1. HfZr2Sn [P4/mmm]: ML-r²SCAN plasma frequency 3.8 eV
2. Sn1 Te7 Y2 [I4/mmm]: ML-r2SCAN+rVV10 plasma frequency 5.5 eV
3. La2 Nb2 V3 [C2/m]: ML-r²SCAN plasma frequency 2.4 eV
4. B10 Be2 Sc1 Zr5 [Amm2]: ML-r²SCAN plasma frequency 4.2 eV
5. Fe5 Ta1 Ti6 [Immm]: ML-r²SCAN plasma frequency 4.0 eV
6. Ir3 Sb4 U3 [I-43d]: ML-r²SCAN plasma frequency 1.1 eV
7. Ga2 Pd1 Sb2 [C2/m]: ML-r²SCAN plasma frequency 4.6 eV
8. Co2 N1 Ru1 Zn1 [P4/mmm]: ML-r²SCAN plasma frequency 3.1 eV
9. Mo1 Pt17 Sc2 Te4 [P-1]: ML-r²SCAN plasma frequency 2.4 eV
10. Co1 O6 Os1 Sr2 [I4/m]: ML-r²SCAN plasma frequency 1.5 eV
11. Ge1 Ta1 Tm1 [P4/nmm]: ML-r²SCAN plasma frequency 3.8 eV
12. ZrU3Fe3CoSi9 [R3m]: ML-r²SCAN plasma frequency 1.4 eV